Formula & Symmetry & Functional & Estimated electronic band gap [eV] \\
\hline
monoclinic Bi2GeO5 & Cm, #8 & ML-DFT-HSE06 & 3.39 \\